Predictions of a model fitted to DFT for known or invented materials

## BeB12H12 (R-3)
ML-DFT-r2SCAN results
hole effective mass mh*: 7.6 m₀

## Sr2HIClF (P4mm)
ML-r2SCAN+rVV10 results
hole effective mass mh*: 1.85 m₀

## NaC6H3O5N2·H2O (C2)
ML-r2SCAN+rVV10 results
hole effective mass mh*: 5.1 m₀

## Li4GeIrO6 (C2)
ML-DFT-r2SCAN results
hole effective mass mh*: 3.8 m₀

## ZrTiGeBiO6 (Pm)
ML-r2SCAN+U results
hole effective mass mh*: 2.14 m₀

## Pr2Si2S7 (P2_1/c)
ML-r2SCAN+rVV10 results
hole effective mass mh*: 1.83 m₀

## Ac2Sb3O9H3 (Pnma)
ML-DFT-r2SCAN results
hole effective mass mh*: 2.33 m₀

## NbCu2Ag2AsSe4 (Pc)
ML-DFT-r2SCAN results
hole effective mass mh*: 1.08 m₀

## rubidium hexabromostannate (Fm-3m)
ML-r2SCAN+rVV10 results
hole effective mass mh*: 1.49 m₀

## YBiNi2O6 (R3)
ML-r2SCAN+U results
hole effective mass mh*: 6.7 m₀

## In(SH)S (Pmn2_1)
ML-DFT-r2SCAN results
hole effective mass mh*: 0.95 m₀

## PbY4Ti3O14 (R-3m)
ML-DFT-r2SCAN results
hole effective mass mh*: 1.73 m₀